* monoclinic Zr<sub>6</sub>K<sub>2</sub>O<sub>13</sub> [C2/m, #12], temperature: 300: ML-r2SCAN isotopically pure average lattice thermal conductivity at 300 K (r2SCAN, BTE) 4 W m⁻¹ K⁻¹
* AgMg2InTe4 [I-42m]: ML-r2SCAN isotopically pure average lattice thermal conductivity at 300 K (r2SCAN, BTE) 2.9 W m⁻¹ K⁻¹